Within ML-r²SCAN, ScMn2Ta4InSn5 [Amm2] is found to have an estimated energy band gap of 0.00 eV.

monoclinic S5 Te1 [No. 12] was studied in ML-r²SCAN, where its estimated energy band gap equals 1.07 eV.

Within ML-HSE, the (101) surface of CaICl [Pnma] (from the bulk band edges) is found to have an ionisation energy of 7.57 eV.

Within ML-r2SCAN+rVV10, R-3m Bi3Se4(0001) on Fm-3m SnTe(110) (remark: this method failed a lab check) is found to have a separation work of 0.36 J/m².